Neural-network predictions for materials that may not exist

YHf4Zr4N9 (space group Immm)
functional: ML-DFT (r2SCAN)
bulk modulus: 255 GPa

TaTi2NiAs2C2 (space group Cmm2)
functional: ML-r2SCAN+rVV10
bulk modulus: 186 GPa

CrRh6Cu (space group P4/mmm)
functional: ML-DFT (r2SCAN)
bulk modulus: 237 GPa

PbSn3(SO4)4F8 (space group P1)
functional: ML-r2SCAN+rVV10
bulk modulus: 32.5 GPa